ML-DFT (r2SCAN) predicts that PoOF2 (P-4m2) has a maximum squared thickness-shear coupling factor of 18.4 %.
ML-DFT (r2SCAN) predicts that SrAg2SnSeS3 (P1) has a maximum squared thickness-shear coupling factor of 2.6 %.